Within ML-r2SCAN+U and HSE06, CrTiSbO6 (P42nm) is found to have an electronic polarizability of 13.0 Å³ per formula unit. Bi2SnS4 (R-3m) was studied in ML-r2SCAN+rVV10, where its vibrational free energy at 1000 K equals -459 meV atom⁻¹. GaPt2TaN (P4/mmm) was studied in ML-DFT-r2SCAN, where its reflectivity at 550 nm equals 47.7 %. Within ML-HSE06 + spin-orbit coupling, Al0.5Ga0.5As/ZnSe0.6875Te0.3125 on InP(110) is found to have an estimated Eg(Al0.5Ga0.5As) of 1.26 eV.